Crystal & Space group & Theory & Estimated E$_{gap}$ [eV] \\
\hline
Zr$_{3}$LiS$_{6}$ & P$\bar{3}$m1 & ML-optB86b-vdW & 0.00 \\
Sn$_{2}$PdIr & Pmmm & ML-r²SCAN & 0.00 \\
C$_{15}$H$_{21}$ClO$_{2}$ & P2$_{1}$ & ML-r²SCAN+rVV10 & 4.12 \\
ZrKAsSe & R3m & ML-r²SCAN+rVV10 & 0.61 \\